Ga1 Nb1 Ru2 (P4/mmm, no. 123) was studied in ML-r²SCAN, where its solar-weighted absorptance of an optically thick sample equals 46 %. Pt3MgSi2 (Pmma) was studied in ML-r²SCAN, where its solar-weighted absorptance of an optically thick sample equals 44 %. HfRuGa3 (Pm-3m) was studied in ML-r²SCAN, where its solar-weighted absorptance of an optically thick sample equals 45 %. F1 Sn1 V1 (Cmcm, no. 63) was studied in ML-r²SCAN, where its solar-weighted absorptance of an optically thick sample equals 50 %. Within ML-r²SCAN, Au2 Mg3 Ti3 (P-62m, no. 189) is found to have a solar-weighted absorptance of an optically thick sample of 39 %. Within ML-r²SCAN, Fe12Co8PdRh7 (Cm) is found to have a solar-weighted absorptance of an optically thick sample of 37 %. Within ML-r²SCAN, H4 N1 Zr8 (R-3m, no. 166) is found to have a solar-weighted absorptance of an optically thick sample of 45 %. Sc5Sb4Te (I4/m) was studied in ML-r2SCAN+rVV10, where its solar-weighted absorptance of an optically thick sample equals 58 %. Ge2 P3 S1 Sc6 (C2/m, no. 12) was studied in ML-r²SCAN, where its solar-weighted absorptance of an optically thick sample equals 55 %. Within ML-r²SCAN, Al1 Au6 (I4/mmm, no. 139) is found to have a solar-weighted absorptance of an optically thick sample of 23 %. Rh2PS2 (R-3m) was studied in ML-r2SCAN+rVV10, where its solar-weighted absorptance of an optically thick sample equals 50 %. Within ML-r²SCAN, Al1 Pt2 Sr2 (Ibam, no. 72) is found to have a solar-weighted absorptance of an optically thick sample of 43 %. Within ML-r²SCAN, Sr2SnAu2 (P4/mbm) is found to have a solar-weighted absorptance of an optically thick sample of 40 %. Al3 Ho7 Mg21 Nb4 (Cmcm, no. 63) was studied in ML-r²SCAN, where its solar-weighted absorptance of an optically thick sample equals 34 %. Within ML-r²SCAN, La2 Nb7 Pd1 (P-4m2, no. 115) is found to have a solar-weighted absorptance of an optically thick sample of 34 %. Mg2 Sr1 W4 (I4/mcm, no. 140) was studied in ML-r²SCAN, where its solar-weighted absorptance of an optically thick sample equals 47 %. Ag1 Al4 Ir3 Y2 (P-4m2, no. 115) was studied in ML-r²SCAN, where its solar-weighted absorptance of an optically thick sample equals 38 %. Ta2NbZn3N3 (P3m1) was studied in ML-r²SCAN, where its solar-weighted absorptance of an optically thick sample equals 41 %. Hf1 Mg3 Pt12 (P4/mmm, no. 123) was studied in ML-r²SCAN, where its solar-weighted absorptance of an optically thick sample equals 37 %. Au2 Ca3 Ge1 (P4/mmm, no. 123) was studied in ML-r²SCAN, where its solar-weighted absorptance of an optically thick sample equals 31 %. Within ML-r²SCAN, Al4 Ga2 La1 Ni1 (P4/mmm, no. 123) is found to have a solar-weighted absorptance of an optically thick sample of 42 %. Y3Sc11 (Immm) was studied in ML-r²SCAN, where its solar-weighted absorptance of an optically thick sample equals 45 %. Ni1 Pd1 Sc1 Sr1 (R3m, no. 160) was studied in ML-r²SCAN, where its solar-weighted absorptance of an optically thick sample equals 43 %. Au13 Ca1 Ga6 Sn2 (R-3m, no. 166) was studied in ML-r²SCAN, where its solar-weighted absorptance of an optically thick sample equals 24 %.